MgSnP2 in P-4m2, (201) surface; ML-r²SCAN+rVV10; VBM depth below vacuum: 5.40 eV
potassium lanthanum arsenide (K3La2As3) in P21/m, monoclinic; ML-r²SCAN+rVV10; valence-band hole effective mass: 1.40 m0
InCr(BO3)2(3-1-21) surface in R-3, rhombohedral; ML-r2SCAN; surface energy γ: 1.30 J/m2
amorphous Ge38Fe32Al30 oxide; ML-r²SCAN with HSE06's shift (remark: a learned potential made the glass; this method failed a lab check); predicted optical gap E_opt from Tauc extrapolation: 4.28 eV
silver protactinium oxide (AgPaO3) in R-3c, rhombohedral, N at the O position; ML-HSE06 (remark: further charges may be stable); E(+/0) - E_VBM: 0.82 eV
copper nickel bismuth selenide (CuNiBiSe3) in Fm-3m, cubic; ML-r²SCAN, from the Fermi surface; mean free-carrier plasma frequency ω_pl: 1.92 eV
V(110)/zinc blende-type BP(110) interface; ML-r²SCAN+rVV10 with HSE06 band edges; n-type Schottky barrier: 1.22 eV
non-crystalline Ga16Ge40Si6Se38 (at.%); ML-r²SCAN+D3 (remark: a learned potential made the glass); predicted gap without tail states: 1.45 eV
Co-Sn-Bi-Ir compound Co2Sn3Bi3Ir4 in P-6m2, hexagonal; ML-r2SCAN; heat of formation: 0.00 eV per atom
vanadium bismuth antimonide (V4BiSb2) in Cmcm, orthorhombic; ML-r²SCAN+rVV10; heat of formation: -0.17 eV per atom
C2H6Te2 in C2/c, monoclinic; ML-HSE06; predicted energy gap: 2.02 eV
Ca2Ir2Si2C in C2/m, monoclinic; ML-r2SCAN; predicted energy gap: 0.00 eV